crystal; space group; system; theory; remark; result
Al5In10Pd3; P-31m; (20-21) surface; ML-DFT (r2SCAN); -; workfunction 4.1 eV
W/Cd2SeTe(001) interface; -; -; ML-DFT (r2SCAN); -; interface energy per unit area 1.9 J/m2
K2W3O10; C2/c; -; ML-r²SCANh; without LO-TO splitting; top zone-centre optical mode 996 cm-1
Ni(111) in contact with wolframite-type ZnWO4(010); -; -; ML-r²SCAN+rVV10 with HSE06 band edges; -; electron barrier height 0.6 eV
β-(AlxGa1−x)2O3 (x = 0.375)/β-AlxIn1−xGaO3 (x = 0.75) heterojunction, pseudomorphic on β-AlIn0.25Ga0.75O3(001); -; -; an ML model of a dielectric-dependent hybrid+SOC; this method failed a lab check; valence band discontinuity ΔE_v (positive if higher in the first layer) 0.0 eV
amorphous SiO2/HfO2 with an oxide layer of 75% Y and 25% Na; -; -; ML-DFT (r2SCAN); "a learned potential made the glass; this method failed a lab check; the HfO2 is largely crystalline"; ΔV_th -0.82 V
hexagonal TlAs4O6I; P6/mmm; -; ML-r²SCAN+rVV10; -; average electron effective mass 0.6 mₑ
cubic MgAg(111)/tetragonal PbTiO3(100), lattice match 2; -; -; ML-r²SCAN+rVV10 with HSE06 band edges; this method failed a lab check; electron barrier height 0.2 eV